Surrogate-model predictions

{"formula": "Ru (0001) coating on NbO (110)", "xc": "ML-estimated r²SCAN+rVV10", "remark": "this method has passed no lab check, and failed one on pairs that react", "work of separation (WoS) [J/m^2]": 3.71}
{"formula": "R-3m Bi2Se3 (0001)/P6_3/mmc YSF (0001)", "xc": "ML-estimated r²SCAN+rVV10", "work of interfacial separation [J/m^2]": 0.28}
{"formula": "Cmce P (010)/I-42d SiO2 (101)", "xc": "ML-estimated r²SCAN+rVV10", "work of interfacial separation [J/m^2]": 0.95}
{"formula": "P4/mmm CuAu (101)/P6/mmm YSi2 (10-11)", "xc": "ML-estimated r²SCAN+rVV10", "work of interfacial separation [J/m^2]": 2.09}
{"formula": "P-62m Pt2Ge (10-10)/Cmcm FeAl6 (001)", "xc": "ML-estimated r²SCAN+rVV10", "work of interfacial separation [J/m^2]": 3.78}
{"formula": "Pm-3m KZnF3 (110)/P4/nmm TmOI (001)", "xc": "ML-estimated r²SCAN+rVV10", "work of interfacial separation [J/m^2]": 0.24}
{"formula": "R-3m PtCoO2 (01-12)/Pm-3m CoAl (111)", "xc": "ML-estimated r²SCAN+rVV10", "work of interfacial separation [J/m^2]": 2.97}
{"formula": "P-6m2 WN (10-10)/Pnnm In4Se3 (100)", "xc": "ML-estimated r²SCAN+rVV10", "remark": "this method failed a lab check: work of separation", "work of interfacial separation [J/m^2]": 0.62}
{"formula": "Fd-3m ScNi2 (110)/P4/mcc NbTe4 (100)", "xc": "ML-estimated r²SCAN+rVV10", "work of interfacial separation [J/m^2]": 2.21}
{"formula": "C2/m TaAs2(20-1) on P4/mbm Nb3B2(111)", "xc": "ML-estimated r²SCAN+rVV10", "work of interfacial separation [J/m^2]": 3.76}
{"formula": "Pm-3m Cu3Au (100)/P2_1/m MoTe2 (001)", "xc": "ML-estimated r²SCAN+rVV10", "work of interfacial separation [J/m^2]": 1.35}
{"formula": "Pnma NiGe (101)/P-4m2 AlInP2 (112) [zincblende (110)]", "xc": "ML-estimated r²SCAN+rVV10", "remark": "this method failed a lab check: work of separation", "work of interfacial separation [J/m^2]": 1.67}
{"formula": "Fm-3m ScSb (100)/Fm-3m CdF2 (110)", "xc": "ML-estimated r²SCAN+rVV10", "remark": "this method failed a lab check: work of separation", "work of interfacial separation [J/m^2]": 1.22}
{"formula": "Cmcm ZrSi2 (010)/P2_13 PtAl (100)", "xc": "ML-estimated r²SCAN+rVV10", "work of interfacial separation [J/m^2]": 2.84}
{"formula": "Im-3m Cr(100) on Fddd SrN6(011)", "xc": "ML-estimated r²SCAN+rVV10", "remark": "this method failed a lab check: work of separation", "work of interfacial separation [J/m^2]": 1.55}
{"formula": "Fm-3m Ni(110) on P-3m1 Nd2O2Se(01-11)", "xc": "ML-estimated r²SCAN+rVV10", "remark": "this method failed a lab check: work of separation", "work of interfacial separation [J/m^2]": 1.77}
{"formula": "I4/mmm Pa (110)/P6/mmm BaAg5 (0001)", "xc": "ML-estimated r²SCAN+rVV10", "work of interfacial separation [J/m^2]": 2.49}
{"formula": "P-6m2 TaN (10-10)/Cmcm YSi (010)", "xc": "ML-estimated r²SCAN+rVV10", "work of interfacial separation [J/m^2]": 2.24}
{"formula": "R-3m PdCoO2(01-15) on Fm-3m Ag(100)", "xc": "ML-estimated r²SCAN+rVV10", "work of interfacial separation [J/m^2]": 2.05}
{"formula": "Pbam Ru5Si3 (110)/P31c Si3N4 (10-10)", "xc": "ML-estimated r²SCAN+rVV10", "remark": "this method failed a lab check: work of separation", "work of interfacial separation [J/m^2]": 2.37}
{"formula": "Fm-3m Cu (100)/P3_121 GeO2 (10-11)", "xc": "ML-estimated r²SCAN+rVV10", "remark": "this method failed a lab check: work of separation", "work of interfacial separation [J/m^2]": 1.92}
{"formula": "Imm2 Cu2GeTe3 (010)/Fd-3m C (110)", "xc": "ML-estimated r²SCAN+rVV10", "remark": "this method failed a lab check: work of separation", "work of interfacial separation [J/m^2]": 1.89}
{"formula": "Fm-3m Ir2P(110) on P-43m Cu3TaSe4(110)", "xc": "ML-estimated r²SCAN+rVV10", "remark": "this method failed a lab check: work of separation", "work of interfacial separation [J/m^2]": 1.3}
{"formula": "P6/mmm YB2(11-20) on I41md NbAs(001)", "xc": "ML-estimated r²SCAN+rVV10", "work of interfacial separation [J/m^2]": 3.41}